Surrogate-model predictions

P63/mmc Zr(10-10) on P6/mmm LaCu2(0001) / estimated r²SCAN+rVV10 / work of separation W$_{sep}$ 3.3 J m-2
C40-structured NbSi$_{2}$(0001) with a Tl(0001) overlayer / estimated r²SCAN+rVV10 (remark: this method has passed no lab check, and failed one on pairs that react) / work of separation W$_{sep}$ 1.5 J m-2
film of V(110) on ScAl$_{3}$(100) / estimated r²SCAN+rVV10 / work of separation W$_{sep}$ 3.8 J m-2
film of Fe$_{3}$Si(100) on Pd$_{7}$Se$_{2}$(001) / estimated r²SCAN+rVV10 / work of separation W$_{sep}$ 3.8 J m-2
film of LuMg(110) on NbB$_{2}$(10$\bar{1}$1) / estimated r²SCAN+rVV10 / work of separation W$_{sep}$ 3 J m-2
film of VB(010) on CrSi$_{2}$(10$\bar{1}$0) / estimated r²SCAN+rVV10 (remark: this method failed a lab check: work of separation) / work of separation W$_{sep}$ 4.8 J m-2
film of RuO$_{2}$(101) on ZrTe(10$\bar{1}$0) / estimated r²SCAN+rVV10 / work of separation W$_{sep}$ 0.5 J m-2
film of CaGa$_{2}$As$_{2}$(11$\bar{2}$0) on ScF$_{3}$(110) / estimated r²SCAN+rVV10 / work of separation W$_{sep}$ 0.7 J m-2
film of FeNi$_{3}$(100) on CuInSe$_{2}$(101) / estimated r²SCAN+rVV10 (remark: this method failed a lab check: work of separation) / work of separation W$_{sep}$ 2.3 J m-2
film of Ti$_{2}$InN(10$\bar{1}$0) on Na$_{2}$PtO$_{2}$(001) / estimated r²SCAN+rVV10 (remark: this method failed a lab check: work of separation) / work of separation W$_{sep}$ 0.4 J m-2
film of Cr$_{3}$Si(100) on Mn$_{2}$Au(001) / estimated r²SCAN+rVV10 / work of separation W$_{sep}$ 4.5 J m-2
I-42m Cu2CdSnTe4(101) on R-3m Bi2Te2Se(0001) / estimated r²SCAN+rVV10 / work of separation W$_{sep}$ 0.3 J m-2
film of cubic La(111) on Au(110) / estimated r²SCAN+rVV10 / work of separation W$_{sep}$ 3.4 J m-2
B-type pentoxide-structured Nb$_{2}$O$_{5}$(110) with an AgMg(110) overlayer / estimated r²SCAN+rVV10 (remark: this method failed a lab check: a work of adhesion's change between two substrates) / work of separation W$_{sep}$ 1.4 J m-2
Pm-3m Ni3Si(111) on F-43m GaSb(111)B / estimated r²SCAN+rVV10 (remark: this method failed a lab check: work of separation) / work of separation W$_{sep}$ 2.2 J m-2
film of MoP(0001) on PtF$_{4}$(100) / estimated r²SCAN+rVV10 (remark: this method failed a lab check: work of separation) / work of separation W$_{sep}$ 4.6 J m-2
R-3m CaCN2(01-12) on P4/nmm Ba2OTe(001) / estimated r²SCAN+rVV10 / work of separation W$_{sep}$ 0.4 J m-2
Pnma Pt3Ge2(101) on P-3m1 Pr2O3(0001) / estimated r²SCAN+rVV10 (remark: this method failed a lab check: work of separation) / work of separation W$_{sep}$ 1.3 J m-2
film of YB$_{12}$(100) on monoclinic BiVO$_{4}$(010) / estimated r²SCAN+rVV10 (remark: this method failed a lab check: work of separation) / work of separation W$_{sep}$ 2.3 J m-2
P42/mnm MoO2(001) on I-42m NiSi3P4(102) / estimated r²SCAN+rVV10 (remark: this method failed a lab check: work of separation) / work of separation W$_{sep}$ 1.3 J m-2
film of Sb(0001) on CdP$_{2}$(100) / estimated r²SCAN+rVV10 (remark: this method failed a lab check: work of separation) / work of separation W$_{sep}$ 0.5 J m-2
film of In(001) on Ta$_{2}$Si(101) / estimated r²SCAN+rVV10 / work of separation W$_{sep}$ 2.4 J m-2
film of CaO(100) on ThNiSn(100) / estimated r²SCAN+rVV10 / work of separation W$_{sep}$ 0.8 J m-2
Pnma TlAgTe(001) on I41/amd HfSiO4(110) / estimated r²SCAN+rVV10 / work of separation W$_{sep}$ 0.4 J m-2